Estimates, from a fitted model

For each compound: ML-estimated characteristic Debye temperature [K]; ML-estimated Young's modulus E [GPa]
Zn0.824In0.176 | 237, 66
P4/mmm Au0.2Co0.8NiSi4 | 493, 180
BaNiP | 267, 90
Mn2Re2N7 | 409, 180
SrNdAs2Pd2 | 246, 100
LuOs1.96Ca0.04 | 267, 220
Ta0.7Ru1.3 | 339, 270
KScBi | 184, 42
ZrBeCo2 | 473, 210
Pm-3m Na0.6K0.4MnF3 | 418, 72
AuCuNiPdS | 224, 110
Sm3Fe5O12 | 500, 180
LuPt4Tl | 216, 170
DyNb6AsS11 | 335, 120
Ru2C3 | 657, 390
La2Co7 | 239, 90
TbScAs | 315, 130
SrAs | 252, 61
K3Nd2Eu3P5 | 225, 54
I-4 Fe2.05Ni0.95P | 429, 200
VCuSe5 | 196, 39
CeSnCo | 259, 100
CdCu2SnSe2S2 | 238, 60
HgSb2S4 | 160, 30